Estimates for ideal, clean interfaces

Compound & Method & Remark & W$_{sep}$ [J m-2] \\
\hline
ZrRu(111)/Pt$_{2}$Si(112) interface & estimated r2SCAN+rVV10 & - & 4.1 \\
TiSi$_{2}$(001) [Cmcm]/V$_{3}$B$_{2}$(201) interface & estimated r2SCAN+rVV10 & - & 3.9 \\
Co$_{2}$FeAl(110)/Cu(110) interface & estimated r2SCAN+rVV10 & - & 3.4 \\
K$_{3}$P(10$\bar{1}$0)/Ba$_{5}$Nb$_{4}$O$_{15}$(0001) interface & estimated r2SCAN+rVV10 & - & 1 \\
ScSe(100)/NbP(001) interface & estimated r2SCAN+rVV10 & - & 2.1 \\
ScB$_{2}$(11$\bar{2}$0)/SrAl$_{4}$O$_{7}$(100) interface & estimated r2SCAN+rVV10 & this method failed a lab check: work of separation & 1.3 \\
K(110)/ZnF$_{2}$(100) interface & estimated r2SCAN+rVV10 & this method has passed no lab check, and failed one on pairs that react & 0.8 \\
Cmcm SrSn(010) on Pnma HfSi(001) & estimated r2SCAN+rVV10 & - & 1.1 \\
Ni$_{3}$Sn$_{4}$(100)/SrS(100) interface & estimated r2SCAN+rVV10 & this method failed a lab check: work of separation & 1.3 \\
CuPd(110)/ZnAl$_{2}$O$_{4}$(001) interface & estimated r2SCAN+rVV10 & this method failed a lab check: a work of adhesion's change between two substrates & 1.3 \\
ZrSi$_{2}$(010)/WSi$_{2}$(001) interface & estimated r2SCAN+rVV10 & - & 3.6 \\
K(110)/ZrSi$_{2}$(001) interface & estimated r2SCAN+rVV10 & this method has passed no lab check, and failed one on pairs that react & 0.9 \\
Nb$_{2}$C(100)/RuB$_{2}$(100) interface & estimated r2SCAN+rVV10 & - & 3.7 \\
Al(111)/SrSnO$_{3}$(001) interface & estimated r2SCAN+rVV10 & this method failed a lab check: a work of adhesion's change between two substrates & 2.2 \\
MoSi$_{2}$(001)/ScN(100) interface & estimated r2SCAN+rVV10 & this method failed a lab check: work of separation & 3.2 \\
ZrMo$_{2}$(111)/rhombohedral Al$_{2}$O$_{3}$(01$\bar{1}$2) interface & estimated r2SCAN+rVV10 & this method failed a lab check: work of separation & 2.2 \\
KBiS$_{2}$(11$\bar{2}$0)/Cu$_{2}$CdGeTe$_{4}$(110) interface & estimated r2SCAN+rVV10 & - & 0.7 \\
PdCoO$_{2}$(0001)/PbSe(111) interface & estimated r2SCAN+rVV10 & this method failed a lab check: work of separation & 2.2 \\
Nb$_{3}$Sn(110)/Zr$_{3}$AlN(010) interface & estimated r2SCAN+rVV10 & - & 4.3 \\
I4/mmm K2HgO2(110) on R-3m MgCN2(01-12) & estimated r2SCAN+rVV10 & - & 0.5 \\
P63/mmc Ru(0001) on Fm-3m NdTe(100) & estimated r2SCAN+rVV10 & - & 2.4 \\
LaSe(100)/AlB$_{2}$(10$\bar{1}$2) interface & estimated r2SCAN+rVV10 & - & 2 \\
La(001)/CoSi$_{2}$(110) interface & estimated r2SCAN+rVV10 & this method has passed no lab check, and failed one on pairs that react & 3.1 \\
AlInP$_{2}$(112) [zincblende (110)]/ZnSiAs$_{2}$(110) interface & estimated r2SCAN+rVV10 & - & 1.9 \\
AuSn$_{4}$(001)/AuZn(111) interface & estimated r2SCAN+rVV10 & - & 1.5 \\
Cu$_{2}$ZnGeTe$_{4}$(001)/Ba$_{3}$In$_{2}$O$_{6}$(001) interface & estimated r2SCAN+rVV10 & - & 1 \\
Ni(100)/LuIr$_{2}$(110) interface & estimated r2SCAN+rVV10 & - & 4.1 \\
Bi$_{2}$TeO$_{6}$(010)/Si$_{3}$Ge(110) [diamond structure (100)] interface & estimated r2SCAN+rVV10 & - & 3.1 \\
ErAs(100)/Co$_{2}$MnSi(110) interface & estimated r2SCAN+rVV10 & - & 2.1 \\
NiSi(001)/Mo$_{3}$Ge(100) interface & estimated r2SCAN+rVV10 & - & 4.5 \\
I4/m Hf5Te4(100) on Fdd2 Sr3P4(010) & estimated r2SCAN+rVV10 & this method failed a lab check: work of separation & 0.7 \\
V(110)/Nb$_{2}$C(01$\bar{1}$2) interface & estimated r2SCAN+rVV10 & this method has passed no lab check, and failed one on pairs that react & 4.3 \\